Machine-learning estimates, not calculations

Within ML-estimated r²SCAN+rVV10, I4/mmm Ba2SnO4(001) on R-3c GaF3(10-14) is found to have a work of separation W_sep of 0.5 J m⁻².